Surrogate-model predictions

Sr (111)/ZrSi (111) stack / surrogate r²SCAN+rVV10 (remark: this method has passed no lab check, and failed one on pairs that react) / work of interfacial separation per unit area: 1.56 J m-2
Pt (110)/NaBiO3 (0001) / surrogate r²SCAN+rVV10 (remark: this method failed a lab check: work of separation) / interface separation energy: 1.76 J m-2
Nb (100)/Er2O2Se (01-11) / surrogate r²SCAN+rVV10 (remark: this method failed a lab check: work of separation) / interface separation energy: 1.78 J m-2
AlInP2 (001) [zincblende (100)]/CaZrO3 (010) / surrogate r²SCAN+rVV10 / interface separation energy: 1.29 J m-2
KLaTe2 (10-11)/PbS (110) / surrogate r²SCAN+rVV10 / interface separation energy: 0.42 J m-2
ScRh3 (110)/LaMg3 (110) / surrogate r²SCAN+rVV10 / interface separation energy: 3.74 J m-2
Mo (110)/Ti-terminated Ti2AlN (0001) stack / surrogate r²SCAN+rVV10 (remark: this method has passed no lab check, and failed one on pairs that react) / work of interfacial separation per unit area: 5.84 J m-2
NbGa3 (001)/BaMg2P2 (10-11) / surrogate r²SCAN+rVV10 (remark: this method failed a lab check: work of separation) / interface separation energy: 1.09 J m-2
Er (0001)/WTe2 (001) / surrogate r²SCAN+rVV10 / interface separation energy: 1.87 J m-2
PtSe2 (0001)/tetragonal HfO2 (101) / surrogate r²SCAN+rVV10 (remark: this method failed a lab check: work of separation) / interface separation energy: 0.58 J m-2
NiSi (111)/Cr (100) / surrogate r²SCAN+rVV10 / interface separation energy: 3.85 J m-2
GdTaO4 (001)/AlN (11-20) / surrogate r²SCAN+rVV10 / interface separation energy: 2.88 J m-2
Fm-3m LaSe(100) on I4/mmm TiAl3(101) / surrogate r²SCAN+rVV10 / interface separation energy: 1.38 J m-2
CoPt (100)/ZnGeP2 (110) / surrogate r²SCAN+rVV10 (remark: this method failed a lab check: work of separation) / interface separation energy: 2.94 J m-2
Im-3m Cs(100) on R-3m CuCrO2(01-12) / surrogate r²SCAN+rVV10 (remark: this method failed a lab check: work of separation) / interface separation energy: 0.78 J m-2
PtIn2 (111)/Ti3AlN (111) / surrogate r²SCAN+rVV10 / interface separation energy: 2.29 J m-2
TmTl (111)/MgAl2Se4 (0001) / surrogate r²SCAN+rVV10 (remark: this method failed a lab check: work of separation) / interface separation energy: 0.87 J m-2
PtSi (100)/Ru2B3 (10-12) / surrogate r²SCAN+rVV10 / interface separation energy: 3.4 J m-2
Im-3m W(110) on P42/mnm CoGa3(001) / surrogate r²SCAN+rVV10 / interface separation energy: 3.95 J m-2
Ta5Si3 (110)/Li (100) / surrogate r²SCAN+rVV10 / interface separation energy: 2.38 J m-2
VIr3 (100)/BaSiN2 (010) / surrogate r²SCAN+rVV10 (remark: this method failed a lab check: work of separation) / interface separation energy: 0.88 J m-2
P21/m MoTe2(001) on Pm-3m TiIr3(110) / surrogate r²SCAN+rVV10 / interface separation energy: 1.81 J m-2
Bi4Se3 (0001)/Cr2AlC (0001) / surrogate r²SCAN+rVV10 / interface separation energy: 2.65 J m-2
Ni (001)/YTaO4 (−111) stack / surrogate r²SCAN+rVV10 (remark: this method failed a lab check: a work of adhesion's change between two substrates) / work of interfacial separation per unit area: 1.47 J m-2
Fm-3m ThSe(100) on P-6m2 TaN(10-10) / surrogate r²SCAN+rVV10 / interface separation energy: 2.34 J m-2
Ac (100)/CaMg2As2 (10-11) / surrogate r²SCAN+rVV10 (remark: this method failed a lab check: work of separation) / interface separation energy: 1.07 J m-2
RbF (100)/RbLaS2 (10-14) / surrogate r²SCAN+rVV10 / interface separation energy: 0.42 J m-2
Zr (0001)/NbC (110) stack / surrogate r²SCAN+rVV10 (remark: this method has passed no lab check, and failed one on pairs that react) / work of interfacial separation per unit area: 5.03 J m-2
In (001)/CaTi2O4 (010) / surrogate r²SCAN+rVV10 / interface separation energy: 1.38 J m-2
Tc (10-11)/Mo (110) / surrogate r²SCAN+rVV10 / interface separation energy: 5.58 J m-2
FePt (001)/MgCu2 (100) / surrogate r²SCAN+rVV10 / interface separation energy: 3.56 J m-2
TaRu (101)/Bi2O3 (10-1) / surrogate r²SCAN+rVV10 (remark: this method failed a lab check: work of separation) / interface separation energy: 1.95 J m-2